# Surrogate-model predictions (not calculations)

## orthorhombic Na$_{2}$Sr (C222$_{1}$, #20), (110) facet
ML-r²SCAN results
work function φ: 2.63 eV

## tetragonal B$_{3}$Hf$_{2}$Se (P4/nmm, #129), (001) facet
ML-r²SCAN results
work function φ: 4.65 eV